Tb2Mg2Co9Si4Ge12 (I-4m2); ML-r²SCAN; root-mean-square Fermi velocity: 3.3 ×10⁵ m/s
LuNb (P4/nmm); ML-r²SCAN; root-mean-square Fermi velocity: 3.8 ×10⁵ m/s
MgAu4Al3 (I4/mmm); ML-r²SCAN; root-mean-square Fermi velocity: 12 ×10⁵ m/s
CuAu4Zn3 (P4/mmm); ML-r²SCAN; root-mean-square Fermi velocity: 13 ×10⁵ m/s
Ba2PdSi (R3m); ML-r²SCAN; root-mean-square Fermi velocity: 3.7 ×10⁵ m/s
Sr3Ba3Zn (C2/m); ML-r²SCAN; root-mean-square Fermi velocity: 2.2 ×10⁵ m/s
Sc3Ir2Al (P4/mmm); ML-r²SCAN; root-mean-square Fermi velocity: 5.3 ×10⁵ m/s
V4PtOs3 (I4/mmm); ML-r²SCAN; root-mean-square Fermi velocity: 3.5 ×10⁵ m/s
HfZrCr4 (F-43m); ML-r²SCAN; root-mean-square Fermi velocity: 2.7 ×10⁵ m/s
LaZnSb2Pd8Au5 (Amm2); ML-r²SCAN; root-mean-square Fermi velocity: 5.2 ×10⁵ m/s
La3Sc2TiNi4Rh2 (P-6); ML-r²SCAN; root-mean-square Fermi velocity: 2.7 ×10⁵ m/s
BaCr4Zn (Pmma); ML-r²SCAN; root-mean-square Fermi velocity: 2.7 ×10⁵ m/s
Mn12Os3Ge (Pmmm); ML-r²SCAN; root-mean-square Fermi velocity: 2.0 ×10⁵ m/s
La4PtSe2S (P2/m); ML-r2SCAN+rVV10; root-mean-square Fermi velocity: 3.2 ×10⁵ m/s
BaCa2Hf12Ti7Ag (P-3); ML-r²SCAN; root-mean-square Fermi velocity: 2.1 ×10⁵ m/s
In3Ir (Pnma); ML-r²SCAN; root-mean-square Fermi velocity: 5.5 ×10⁵ m/s
ScZnCu2 (P4/mmm); ML-r²SCAN; root-mean-square Fermi velocity: 6.2 ×10⁵ m/s
Cr2Ga2C (P6_3/mmc); ML-r²SCAN; root-mean-square Fermi velocity: 3.0 ×10⁵ m/s
Mg3TiNb2Cu3 (P2); ML-r²SCAN; root-mean-square Fermi velocity: 2.9 ×10⁵ m/s
Dy2La (P63/mmc); ML-r²SCAN; root-mean-square Fermi velocity: 3.1 ×10⁵ m/s
Sr3Ca3Zn4Sb8 (R-3); ML-r2SCAN+rVV10; root-mean-square Fermi velocity: 4.1 ×10⁵ m/s
Mg3Ga6Cu2Ag3Ir8 (I-4m2); ML-r²SCAN; root-mean-square Fermi velocity: 4.9 ×10⁵ m/s
Sc2Co2Al (Cmmm); ML-r²SCAN; root-mean-square Fermi velocity: 4.2 ×10⁵ m/s
Ba2Ti2GeTa (P4mm); ML-r²SCAN; root-mean-square Fermi velocity: 2.8 ×10⁵ m/s
Ba2AuAl6Si4 (R-3m); ML-r²SCAN; root-mean-square Fermi velocity: 5.8 ×10⁵ m/s
La4Ru2Au (Cc); ML-r²SCAN; root-mean-square Fermi velocity: 2.1 ×10⁵ m/s
MoPt5Si (P4/mmm); ML-r²SCAN; root-mean-square Fermi velocity: 3.9 ×10⁵ m/s
Nb4MoSn3 (I4/mmm); ML-r²SCAN; root-mean-square Fermi velocity: 3.4 ×10⁵ m/s
Si4Ag3Sn2Pd10 (P4_2/mmc); ML-r²SCAN; root-mean-square Fermi velocity: 5.9 ×10⁵ m/s
Ta4Ru5Sc (C2/m); ML-r²SCAN; root-mean-square Fermi velocity: 3.6 ×10⁵ m/s
Al6SiN4 (Cmcm); ML-r²SCAN; root-mean-square Fermi velocity: 6.5 ×10⁵ m/s
YAl2P3 (P-3m1); ML-r²SCAN; root-mean-square Fermi velocity: 4.3 ×10⁵ m/s